Estimated by a model fitted to DFT

InGaZnO4 (P2/m), Sn on In's site next to interstitial Be, an ordered alloy / ML-predicted HSE06 (remark: shallow levels aren't counted) / transition level above valence band (+3/+1) 2.92 eV
zinc-blende ZnS (F-43m), yttrium on the zinc site beside a W_Zn substitution / ML-HSE06 (remark: shallow levels aren't counted) / ε(+3/+2) referenced to the valence band edge 1.13 eV
monoclinic HfO2 (P21/c), N_i interstitial beside Al replacing a Hf atom / ML-predicted HSE06 (remark: shallow levels aren't counted) / transition level above valence band (+4/+2) 0.43 eV
bixbyite In2O3, Al at an In site next to B replacing an In atom / ML-estimated HSE06 / binding energy (positive if they attract) (between neutral defects) 0.02 eV